ScPSe$_4$ (P$\bar{1}$, no. 2) by ML-DFT-HSE06 => predicted band gap 1.88 eV